Every entry in this file is a machine-learned estimate of what the listed functional would return, not a calculated or measured result. Some random noise has been added.

Note on a layer of Ag(111) on a substrate of ZrO<sub>2</sub>(001) (tetragonal zirconia type) with 7.7e14 atoms/cm² of Al sandwiched between them (remark: this method failed a lab check: a work of adhesion's change between two substrates): separation energy per unit area (after relaxation, impurity kept on the side that minimizes the energy) with estimated r²SCAN+rVV10 is 1.3 J/m².
For the Bi(0001)/Ta-terminated 211 MAX-structured Ta<sub>2</sub>AlC(0001) interface with 4.9 N atoms per square nanometre (remark: not checked against measurements), the interfacial work of separation expected from estimated DFT-r2SCAN is about 0.8 J/m².
Applied to the In(101)/Ti-terminated Mn5Si3-structured Ti<sub>5</sub>Si<sub>3</sub>(0001) stack with 1.2e15 atoms/cm² of F between the layers (remark: this method has passed no lab check, and failed one on pairs that react), estimated r²SCAN+rVV10 gives the interfacial work of separation (both surfaces relaxed, impurity retained by the one that binds it more strongly) as 0.50 J/m².
We report the estimated r²SCAN+rVV10 relaxed work of separation (impurity left on the energetically preferred surface) for an interface holding a sheet density of 1.4e15 N atoms per cm² between In(101) and C-terminated ζ-Fe2N-structured W<sub>2</sub>C(110) (remark: this method has passed no lab check, and failed one on pairs that react) as 1.0 J/m².
For the work of separation after relaxation of a film of In(101) on caesium chloride-structured RuSi(110) with C at an areal density of 11.1 nm^-2 at the interface (remark: this method has passed no lab check, and failed one on pairs that react), estimated r²SCAN+rVV10 yields 1.4 J/m².
In the case of Pt(111) bonded to rhenium trioxide-structured ReO<sub>3</sub>(110) with 7.6 C atoms per square nanometre in between (remark: this method has passed no lab check, and failed one on pairs that react), the work of adhesion (energy per area to part the interface into relaxed surfaces, leaving the impurity where the energy is lower) from estimated r²SCAN+rVV10 is 0.9 J/m².
For the relaxed separation work for the interface between W(110) and rock salt-structured ZrN(001) containing 0.33 ML of F (remark: not checked against measurements), the estimated DFT-r2SCAN value is 0.5 J/m².
